Estimates, from a fitted model

# ML-estimated fundamental gap [eV]; ML-estimated bulk modulus [gigapascals]; ML-estimated shear modulus [GPa]
KTlS2: 2.26 24 13.6
Pr2CaS4: 2.57 70 33.9
MnO1.96S0.04 (I4/m, #87): 1.40 130 63
CsTb0.15Gd0.85ZnTe3: 2.03 21 12.3
Ba3P2Se4O16: 5.00 43 22.2
CuBi0.8P0.2SO: 1.24 80 35.2
Sn2NaBa3O6: 2.85 60 30.5
Rb1.8K0.2AgPS4: 2.66 21 8.8
Cs1.96Tl0.04Hg6S7: 1.59 36 13.0
In0.95Ga0.05Ag1.75Sb5.75Se11: 0.96 34 14.3
W3Ni2O8: 1.86 190 66
AsF3: 6.23 9 7.0
WSrMg2O6: 3.68 140 80
Cs0.2Rb0.8SnI3: 1.56 13 6.9
La1.84Ba0.16NiO4: 3.63 130 66
In2V4O13: 2.70 48 26.6